Calculated results with some random noise added

cubic Y2O3 (Ia-3), Ca_Y-Zr_Y pair
functional: approximate HSE06
binding energy (positive if they attract) (Ca_Y(-1) + Zr_Y(0) → Ca_Y–Zr_Y(-1)): 0.12 eV

wurtzite GaN, carbon atom occupying a gallium site paired with a Sn_Ga substitution
functional: approximate HSE06
fixed-charge binding energy (q = 0): 1.71 eV

Ga2O3, Si on Ga moving with a neighbouring V_Ga carrying total charge -2, β-phase
functional: approximate r2SCAN
remark: r2SCAN's barrier changed by +0.40 eV from the smaller supercell to the larger, so it may not be converged in the cell's size
migration enthalpy (within the (1 0 0) plane): 3.28 eV

polar orthorhombic HfO2, complex of a Sc_Hf substitution and Sr at a Hf site
functional: approximate HSE06
remark: the host may rearrange around Sc_Hf–Sr_Hf(+2); the host may rearrange around Sc_Hf–Sr_Hf(+1)
(+2/+1) level measured from the valence band maximum: 0.03 eV